Estimates, from a fitted model

# ML-estimated Young's modulus E [GPa]; ML-estimated incompressibility [GPa]; ML-estimated melting point [K]
lithium nickel silver germanide Li0.6Ni0.4Ag2Ge: 75, 91, 929
GaCu: 130, 106, 760
NaBa2ClO6: 90, 72, 1212
indium cobalt boride In2Co8B3 (space group Pmmn): 220, 197, 1425
manganese germanide Mn2Ge: 140, 82, 1212
C6HfTa5 (space group C2/m): 512, 326, 3863
intermetallic MnGa2: 150, 79, 1073
Co2Si4W: 260, 203, 1687
Ti2.58Ni2Ge0.42: 180, 163, 1628
intermetallic ZrAu: 170, 141, 1896
Ce0.66Ti2.34: 73, 76, 1465
KCoBrO4: 40, 29.7, 868
Ba0.92Ni4Sb2.15Sn9.85: 110, 82, 1039
hafnium aluminum nitride Hf0.8Al0.2N1.15 (space group Fm-3m): 370, 243, 2822
InFeTe3As6S15: 28, 18.6, 666
Y8Zr6CrO27: 210, 164, 2315